Rough figures, taken from calculations and perturbed at random

approximate HSE06 predicts that one Ge atom in place of a host Si atom adjacent to O substituting for C in 4H-SiC has a binding energy in the neutral charge state of 0.36 eV.
approximate HSE06 predicts that silicon on the hafnium site next to an oxygen vacancy in polar orthorhombic HfO2 has a binding energy (positive if they attract) (Si_Hf(0) + v_O(0) → Si_Hf–v_O(0)) of 1.04 eV.
approximate HSE06 gives a nearest-neighbor pair of germanium at a zirconium site and carbon on the oxygen site in m-ZrO2 a binding energy for C_O(-2) + Ge_Zr(0) → C_O–Ge_Zr(-2) of 1.38 eV.